These notes report only estimates from a machine-learned model of what the named methods would give, not calculations or measurements. Some random noise has been added.

Within ML-predicted HSE06, the neutral-state binding energy for interstitial Pd directly beside a vacant S site in bulk 2H-WS2 comes to 2.3 eV.
Estimated interstitial trapping energy for the defect in germanium made by adding interstitial Na to a vacancy whose nearest neighbours include two N (remark: all defects neutral) (ML-predicted HSE06): 3.4 eV.
At the ML-predicted r2SCAN level, the film-substrate work of separation (including relaxation, with the impurity remaining on the surface where it is more stable) for Ru(0001)/B-type pentoxide-type Ta2O5(100) with F at 0.38 monolayer coverage between film and substrate (remark: not checked against measurements) is about 0.8 J/m².
With exchange and correlation described by ML-predicted HSE06, the binding energy (neutral pair relative to its separate neutral parts, positive if bound) for a complex of an interstitial Na atom and substitutional Br on the Ge site at nearest-neighbour separation in SiGe, ordered as zinc blende (the real alloy is random) is 1.4 eV.
If ML-predicted r2SCAN is used for the O_i defect sitting between the WGe2 (MoSi2 type) film and the Si(111) surface (remark: an idealized interface), the resulting bulk-to-interface segregation energy is -0.2 eV.
The ML-predicted HSE06 data give the pair binding energy (neutral charge states, negative if unbound) for Al2O3 (R-3c) with a single W interstitial sitting right next to one Re atom in place of a host Al atom as 3.4 eV.
The value we adopt for the ML-predicted r2SCAN work of adhesion (energy per area to part the interface into relaxed surfaces, leaving the impurity where the energy is lower) of Cr(110) on Pd2Si(10-11) (Fe2P structure) with Cl at an areal density of 12.9 nm^-2 between them (remark: not checked against measurements) is 0.4 J/m2.
In ML-predicted HSE06, the complex binding energy (sum of the two neutral formation energies minus that of the neutral pair) associated with a complex of an empty O lattice site and Hf on the Ti sublattice at nearest-neighbour separation in rutile TiO2 is -0.38 eV.
